Q: What does ML-r²SCAN give for tetragonal Pt7ReSc7Si5 (I4mm)?
A: The plasma energy ħω_p is 2.36 eV.

Task: estimate the ML-r²SCAN result for W50Fe28B14Ta8 amorphous alloy (remark: a learned potential made the glass; the modulus is about 15% above a fully relaxed glass's).
Answer: Young's modulus E 210 GPa

Task: estimate the ML-r²SCAN result for RbScGe(ThN2)4 (P1).
Answer: effective hole mass 2.15 m_0

Q: What does an ML model of a learned potential give for a-Si0.76La0.24O1.298N0.388?
A: The density ρ is 3.58 g/cc.

Q: What does ML-HSE06+SOC give for the In0.875Ga0.125As0.625P0.375–Al0.5Ga0.5As0.4375Sb0.5625 heterointerface, strained to InP (001) (remark: this method failed a lab check)?
A: The valence band offset (In0.875Ga0.125As0.625P0.375 relative to Al0.5Ga0.5As0.4375Sb0.5625) is -0.33 eV.

Q: What does ML-r²SCAN give for a (111) slab of cubic calcium cobalt carbide (CaCo3C) (Pm-3m)?
A: The work function is 3.59 eV.

Task: estimate the ML-r2SCAN with HSE06 band edges result for F on O's site in BiGaTeO6 (P312) (in the growth that favours it most) (remark: further charges may be stable).
Answer: defect formation energy E^f for a mid-gap Fermi level 0.78 eV

Q: What does ML-r2SCAN+rVV10 with HSE06 band edges give for ML hafnium diselenide on a vanadium ditelluride electrode (remark: this method failed a lab check)?
A: The Schottky barrier to the conduction band is 0.27 eV.

Q: What does ML-r2SCAN+U+rVV10 give for CsPbVCl6 (P312)?
A: The conduction-band effective mass is 11.2 m_0.

Q: What does ML-r2SCAN with HSE06 band edges give for Sb on Mn's site in MnZnO2 (Pna21) (in the growth that favours it most) (remark: further charges may be stable)?
A: The defect formation energy E^f for a mid-gap Fermi level is 1.33 eV.

Q: What does ML-r²SCAN give for trigonal Sc-Co-In compound Sc2Co3In (P-3m1)?
A: The G is 70 GPa.

Q: What does ML-r²SCAN give for strontium monosilicide on top of cadmium sulfide (10-10)?
A: The interfacial energy γ is -1.71 J m⁻².

Task: estimate the ML-r2SCAN+rVV10 with HSE06 band edges result for Ag2GeS3(110) [Cmc21] with a barium selenide (100) [Fm-3m] overlayer, fit 2.
Answer: valence band offset (BaSe relative to Ag2GeS3) -0.15 eV

Task: estimate the ML-r2SCAN+rVV10 result for RbKPaCl6 (P-31c).
Answer: formation energy -2.32 eV per atom

Task: estimate the ML-r²SCAN result for a (101) slab of monoclinic AgF24Ga4K2NNi4O (Pm).
Answer: surface energy 0.53 J m⁻²

Q: What does ML-r2SCAN+rVV10 give for a-Sb12Se62Te26 (remark: a learned potential made the glass)?
A: The Young's modulus E is 16.7 GPa.